Machine-learning estimates, not calculations

Compound	Functional	Remark	Work of separation [J/m²]
Hf2Si(211)/V3Si(110)	ML-r2SCAN+rVV10	-	4.1
Ni3Sn4(001)/Pd3Sn(100)	ML-r2SCAN+rVV10	-	3.6
Pd(001) in contact with HfO2(001) (baddeleyite type)	ML-r2SCAN+rVV10	this method failed a lab check: a work of adhesion's change between two substrates	1.45
SnWO4(010)/CuInS2(103)	ML-r2SCAN+rVV10	-	0.41
Fe(100)/AlB2(10-12)	ML-r2SCAN+rVV10	-	3.85
Mo2GaC(0001)/Na(110)	ML-r2SCAN+rVV10	-	1.53
Sc(0001) in contact with M′-fergusonite-type YTaO4(−111)	ML-r2SCAN+rVV10	this method failed a lab check: a work of adhesion's change between two substrates	2.15
Ni(100)/As(0001)	ML-r2SCAN+rVV10	-	2